Properties predicted by machine learning for materials that may not exist:

TiIrW2(103) surface (Immm, No. 71) / ML-DFT (r2SCAN) / vacuum work function: 4.26 eV